# Machine-learning estimates for real and hypothetical materials (not simulated directly)

We ran ML-r²SCAN+U on monoclinic Nd2Ge2O7 (neodymium pyrogermanate) (space group No. 15) (remark: 4f levels left out) and found that its estimated band-gap energy is 4.50 eV.
We ran ML-r²SCAN on a neutral V_B center in hexagonal AuPt2B (space group No. 180) (B-rich limit) and found that its E_f is 0.64 eV.
When Ga(010) on LaScO3(010) (orthorhombic perovskite structure) is calculated with ML-r²SCAN+rVV10 (remark: this method failed a lab check), the W_sep is 1.34 J/m².
When triclinic Cs5Ge2TeS6(001) (space group No. 2) is calculated with ML-r²SCAN, the surface energy is 0.14 J/m².
When GaAs0.75P0.25/In0.25Ga0.75As on GaAs(001) is calculated with ML-HSE06 + spin-orbit coupling (remark: this method failed a lab check), the valence-band offset (first layer minus the second layer) is -0.18 eV.
When the HfPd3/AlGaN2 (000-1) contact is calculated with ML-r²SCAN with HSE06 band edges (remark: this method failed a lab check), the φ_Bn is 2.16 eV.
We ran ML-HSE06 on a N_O center in corundum-type Mg4Nb2O9 (remark: further charges may be stable) and found that its E(0/−1) - E_VBM is 2.02 eV.
We ran ML-r²SCAN on amorphous iron-cobalt-boron (51 at.% Fe, 27 at.% Co and 22 at.% B) (remark: a learned potential made the glass; the modulus is about 15% above a fully relaxed glass's) and found that its elastic modulus is 182 GPa.
We ran ML-r²SCAN with HSE06's shift on amorphous La24.9Ga11.8Zr2.8O60.6 (remark: a learned potential made the glass; this method failed a lab check) and found that its estimated Tauc optical gap is 4.95 eV.
When trigonal AgCdScBr6 (space group No. 163) is calculated with ML-r²SCAN+rVV10, the conduction-band effective mass is 2.11 m0.
When monoclinic Ba3Co2GeI2O15(110) (space group No. 8) is calculated with ML-r²SCAN+rVV10, the ionization potential (IP) is 4.98 eV.
When cubic SrMnF6 (space group No. 225) is calculated with ML-r²SCAN+U and HSE06, the electronic contribution to the dielectric constant is 2.04.
When amorphous (Bi0.53La0.47)2O3 is calculated with ML-r²SCAN+rVV10 (remark: a learned potential made the glass), the elastic modulus is 50.5 GPa.
We ran ML-r²SCAN+U on monoclinic CaMnGe2O7(100) (space group No. 5) and found that its ionization potential (IP) is 7.05 eV.
When Fm-3m NaCl(100) on P63/mmc BaAgSb(10-10) is calculated with ML-r²SCAN+rVV10 with HSE06 band edges, the valence-band offset (film minus the substrate) is -4.87 eV.
When Au(111) on YSi(111) (CrB structure) is calculated with ML-r²SCAN+rVV10 (remark: this method failed a lab check), the W_sep is 2.41 J/m².
When Rb2Ga2Se3 (space group C2/m) is calculated with ML-r²SCAN, the conduction-band effective mass is 0.29 m0.
When MgLu2Se4 (space group Pnma) is calculated with ML-HSE06, the estimated band-gap energy is 2.75 eV.
We ran ML-r²SCAN on the (11-22) surface of BaIr2In9 (space group P6/mmm) and found that its surface energy is 0.78 J/m².
We ran ML-r²SCAN on SrPt2In5 (space group Immm) and found that its shear modulus of elasticity is 31.5 GPa.
When Rh (111)/rutile-structured SnO2 (100) is calculated with ML-r²SCAN+rVV10 with HSE06 band edges, the φ_Bn is 0.20 eV.
When Zn2CoTa2O8 (space group C2/c) is calculated with ML-r²SCAN+U (remark: without LO-TO splitting), the highest optical phonon frequency at Γ is 836 cm⁻¹.
We ran ML-r²SCANh on rhombohedral Bi2MgSnO6 (space group No. 146) and found that its static dielectric constant is 30.9.
We ran ML-r²SCAN+rVV10 on amorphous Si16.8Ge15.5K2.1O65.6 (remark: a learned potential made the glass) and found that its elastic modulus is 52.2 GPa.